Estimates, from a fitted model

Columns: ML-estimated band gap [eV]; ML-estimated indentation hardness [gigapascals]; ML-estimated volume per atom [Å³ per atom]
BiBr0.15I2.85 1.80 0.65 42
Cs6CoSn2Br6Cl10 2.70 0.78 33
NiS3I 1.23 2.39 23
orthorhombic SrMg0.85Zn0.15Sb2 (Pnma, no. 62) 0.55 2.26 30
CsTb9(Zn2O9)2 4.30 8.1 14.3
Ge0.4Sn0.6S 1.32 0.96 23
Zr2Eu3O5F4 2.13 6.6 14.2
Rb4Cd0.4Hg0.6Br6 3.85 0.378 37
MgCr2Se4 (I-4) 1.34 3.28 22
Hf0.6Sn0.4N2 2.17 17.3 10.6
Ge0.01In0.99Te0.99S0.01 0.50 1.11 31
CaGa2O11Si2Y2 6.10 10.8 11.7
Mg0.8Ca0.2SiN2 5.23 14.4 11.0
Ca0.2Sr0.8S (Fm-3m) 4.09 2.61 26
Ca2ScVO6 2.57 8.9 11.7
RbBi2Cl7 3.41 0.51 29
SrZn1.95Cd0.05P2 1.66 5.2 21
NaPtS2 1.24 2.03 19.6
Bi2Te2.59S0.41 0.24 0.98 33
monoclinic B0.9Au0.1F2 (P2_1/c, no. 14) 3.88 2.50 13.5
Mn0.01Ge0.99Se 1.13 1.26 23
CdAg2I4 3.06 0.54 37
Li2Cd3Se4 2.11 1.17 24
KSb3Cl10 3.68 0.52 29